# Estimates from a network trained on simulations (not first-principles results)

compound	space group	method	interband ε2 at 0.5 eV
Mg2AgGa2	P4/mbm	ML-r2SCAN meta-GGA	40.9
GdPtP	P6_3/mmc	ML-r2SCAN meta-GGA	20.7
Nb2MoTc2	P4mm	ML-r2SCAN meta-GGA	53
Yb2MgGa2	P4/mbm	ML-r2SCAN meta-GGA	87
Rb6Na5Ti2W6O25	R-3	ML-r2SCAN meta-GGA	1.62
Y3ScAl2	P-3m1	ML-r2SCAN meta-GGA	28.0
Hf4InSbAs2	P4_2/mnm	ML-r2SCAN meta-GGA	50
Ba2Sc3Zn2	Cmcm	ML-r2SCAN meta-GGA	57
YbRu2	P6_3/mmc	ML-r2SCAN meta-GGA	98
Ti4Co3Au	Pmmm	ML-r2SCAN meta-GGA	59
Sc2ZrIn	R-3m	ML-r2SCAN meta-GGA	53
ScPdCuAg	C2/m	ML-r2SCAN meta-GGA	46
Sc4AuGa12	Im-3m	ML-r2SCAN meta-GGA	105
SeMgPtAu2	I-4m2	ML-r2SCAN meta-GGA	24.3
Zr2ScN3	P4/mmm	ML-r2SCAN meta-GGA	15.0
YInPd2	P4/mmm	ML-r2SCAN meta-GGA	33.3
MgV3GaFe2Ru3	P4/mmm	ML-r2SCAN meta-GGA	52
Sr3Ca3Sb8Pt10	C2/m	ML-r2SCAN meta-GGA	59
MgIrAl4Si2	P4/mmm	ML-r2SCAN meta-GGA	29.7
BaRh3Si7	R-3c	ML-r2SCAN meta-GGA	29.6
TaNbIrPt	Pmmm	ML-r2SCAN meta-GGA	29.6
CeCu4Al8	Ama2	ML-r2SCAN meta-GGA	86
Ta12CdAgSn3SbAs	P2_1/m	ML-r2SCAN meta-GGA	63
Ce4AsTe2S	P2/m	ML-r²SCAN+rVV10	36.2